Estimated by a model fitted to DFT

estimated HSE06 run on 4H-SiC, Cl_C-In_Si complex (remark: shallow levels aren't counted) finished: transition level below conduction band (+2/+1) = 0.94 eV
surrogate HSE06 run on wurtzite AlN, vacancy on the Al sublattice immediately neighbouring the Li-on-Al substitution (remark: shallow levels aren't counted) finished: depth of the -2/-3 level below the CBM = 2.7 eV
surrogate HSE06 run on monoclinic HfO2 (P21/c), first-neighbour pair formed by W on the Hf sublattice and interstitial Fe (remark: shallow levels aren't counted) finished: depth of the +2/+1 level below the CBM = 2.49 eV
estimated HSE06 run on C (Fd-3m), Cl_C-Na_i pair (remark: shallow levels aren't counted) finished: +3/+2 level below the conduction band minimum = 4.29 eV
ML-predicted HSE06 run on α-quartz SiO2, Na atom at an interstitial site beside a Cu interstitial (remark: shallow levels aren't counted) finished: transition level below conduction band (+2/0) = 3.32 eV
surrogate HSE06 run on monoclinic Ga2O3, P at a site normally held by O next to Zr occupying one Ga site (remark: shallow levels aren't counted) finished: CBM-referenced depth of ε(+2/0) = 1.95 eV
ML-estimated HSE06 run on HfZrO4 (Pc), complex of P at a site normally held by Zr and an empty Hf lattice site at nearest-neighbour separation, an ordered alloy (remark: shallow levels aren't counted) finished: energy of the +1/0 transition below the conduction band bottom = 4.2 eV
ML-estimated HSE06 run on hexagonal BN, complex of Lu in place of one B atom and substitutional Mo on the B sublattice (remark: shallow levels aren't counted) finished: distance of the +3/+2 level below the conduction band = 5.15 eV